Estimates, from a fitted model

# ML-estimated Debye temperature [K]; ML-estimated shear modulus G [GPa]
AsPtV 270 58
CdSnY2 (No. 63) 250 34
Na0.6CoO1.9S0.1 (No. 194) 410 42
ZrTi1.92Yb0.08 300 36
DyGaSi 350 57
Pd3S4Tl2 (No. 70) 170 14
V0.24Ta0.76 250 61
La3Se2 200 28
MoYb 190 32
HoAsMnN 290 52
Ni6S19SrY8 330 37
CoNPt3 240 76
HgSrTe2 150 15
LuOSi0.99Ge0.01 400 73
LaPt0.59Ge1.41 280 42
CaLaSi2 370 46
Li0.88Nb3O0.69N3.31 460 120
GdNb2Si2Ge2Pt6 240 56
Ba3Al3As4.75Sb0.25 250 25
Co5LuPt 320 66
Ba2YPd3O5.48Se1.37 290 36
Ca0.05Yb0.95WIrO6 370 68
EuRuBi2 160 28
Si0.94Se0.06O2 560 42
MnPt3Si 270 80
CCd2Mn 280 41
Pt0.87Co0.13 260 80
Ni4Sb11.15Sn0.85 260 42
CaGeRu 290 45
Ba2O2S3Sb2 210 19
Mn3O12RbRu4 440 60
Fe2.92Si0.05Ge0.97Te2 210 23